# ML estimates for known or invented materials (not calculations)

Calculations on monoclinic LaSeCl(1 0 0) surface (space group P2_1/c) with ML-r2SCAN+rVV10 yield an ionization potential of 6.29 eV.
With ML-r2SCAN, from the Fermi surface, we obtain for cubic ReW2Hf (space group Fm-3m) a mean intraband plasma frequency of 6.16 eV.
With ML-RPBE, we obtain for cubic Zn2MoTi3(3 2 1) surface (space group I-43m) a hydrogen adsorption energy calculated with the RPBE functional of -0.95 eV.
With ML-r2SCAN+rVV10, we obtain for monoclinic PtTa2S6 (space group C2/m) a bulk modulus of 46.9 GPa.
Calculations on monoclinic Pt4GaCa2Ba2 (space group C2/m) with ML-r2SCAN yield a predicted E_gap of 0.00 eV.
With ML-r2SCAN+rVV10 with HSE06 band edges, we obtain for Ni3Sn4(001) [C2/m] deposited on Ba3As2O8(01-12) [R-3m] (remark: this method failed a lab check) a barrier height ΦBn of 2.04 eV.
Calculations on amorphous Zr57Mo43 with ML-r2SCAN (remark: a learned potential made the glass; the modulus is about 15% above a fully relaxed glass's) yield a Young's modulus (Y) of 83 GPa.
With ML-r2SCAN, we obtain for tetragonal Sn2Cd4Sr(1 0 1) surface (space group I4/mcm) a WF of 3.83 eV.